{"formula": "Ag6S7(101)", "sg": "P2_1/m, #11", "case": "from the bulk band edges", "xc": "ML-r²SCAN", "electron affinity χ [eV]": 4.6}
{"formula": "Y2PdO4(100)", "sg": "Cmce, #64", "case": "from the bulk band edges", "xc": "ML-r²SCAN", "electron affinity χ [eV]": 4.7}
{"formula": "DySO4Cl(001)", "sg": "C2/m, #12", "case": "from the bulk band edges", "xc": "ML-r²SCAN", "remark": "4f levels left out", "electron affinity χ [eV]": 3.6}
{"formula": "Zn2AlTaAs4(010)", "sg": "Pmn2_1, #31", "case": "from the bulk band edges", "xc": "ML-HSE06", "electron affinity χ [eV]": 3.9}
{"formula": "Ba3SnS5(011)", "sg": "Pnma, #62", "case": "from the bulk band edges", "xc": "ML-HSE06", "electron affinity χ [eV]": 1.9}
{"formula": "Fr3RhH6", "sg": "Fm-3m", "case": "(111) surface, from the bulk band edges", "xc": "ML-r²SCAN", "electron affinity χ [eV]": 0.6}
{"formula": "Ra2EuTaO6", "sg": "R-3", "case": "(11-20) surface, from the bulk band edges", "xc": "ML-HSE06", "electron affinity χ [eV]": 3.9}
{"formula": "SrAu2O4(001)", "sg": "I4_1/a, #88", "case": "from the bulk band edges", "xc": "ML-r²SCAN", "electron affinity χ [eV]": 4.2}
{"formula": "Na2IrF6(0001)", "sg": "P-3m1, #164", "case": "from the bulk band edges", "xc": "ML-r²SCAN", "electron affinity χ [eV]": 6.4}
{"formula": "TmNbO4(100)", "sg": "P2/c, #13", "case": "from the bulk band edges", "xc": "ML-HSE06", "remark": "4f levels left out", "electron affinity χ [eV]": 2.8}
{"formula": "HgZnTeS", "sg": "R3m", "case": "(11-20) surface, from the bulk band edges", "xc": "ML-r2SCAN+rVV10", "electron affinity χ [eV]": 4.9}
{"formula": "MnP2O6", "sg": "P-31m", "case": "(0001) surface, from the bulk band edges", "xc": "ML-r2SCAN+U", "electron affinity χ [eV]": 0.4}
{"formula": "TaFeSb(110)", "sg": "F-43m, #216", "case": "from the bulk band edges", "xc": "ML-r2SCAN+rVV10", "electron affinity χ [eV]": 3.4}
{"formula": "AgCrS2", "sg": "R-3m", "case": "(01-12) surface, from the bulk band edges", "xc": "ML-HSE06", "electron affinity χ [eV]": 4.2}
{"formula": "Gd3ThZnIn3N8(001)", "sg": "P2_12_12_1, #19", "case": "from the bulk band edges", "xc": "ML-r²SCAN", "electron affinity χ [eV]": 2.9}
{"formula": "Li2GaAlSe4", "sg": "I-4", "case": "(110) surface, from the bulk band edges", "xc": "ML-HSE06", "electron affinity χ [eV]": 3.2}
{"formula": "ScGa2AlS6(110)", "sg": "C2/c, #15", "case": "from the bulk band edges", "xc": "ML-HSE06", "electron affinity χ [eV]": 4.3}
{"formula": "La2OSeF2(10-17)", "sg": "R-3m, #166", "case": "from the bulk band edges", "xc": "ML-r²SCAN", "electron affinity χ [eV]": 2.3}
{"formula": "NiCr2O4", "sg": "Cmcm", "case": "(130) surface, from the bulk band edges", "xc": "ML-r2SCAN+U", "electron affinity χ [eV]": 2.7}
{"formula": "VPO4(001)", "sg": "Cmcm, #63", "case": "from the bulk band edges", "xc": "ML-r2SCAN+U", "electron affinity χ [eV]": 3.6}
{"formula": "Li2PbS2(01-13)", "sg": "P-3m1, #164", "case": "from the bulk band edges", "xc": "ML-HSE06", "electron affinity χ [eV]": 2.3}
{"formula": "CuGaFS", "sg": "Cc", "case": "(100) surface, from the bulk band edges", "xc": "ML-HSE06", "electron affinity χ [eV]": 4.0}
{"formula": "alpha′-AlH3(001)", "case": "from the bulk band edges", "xc": "ML-HSE06", "electron affinity χ [eV]": 2.9}
{"formula": "SrAg2S2(10-12)", "sg": "P-3m1, #164", "case": "from the bulk band edges", "xc": "ML-HSE06", "electron affinity χ [eV]": 3.3}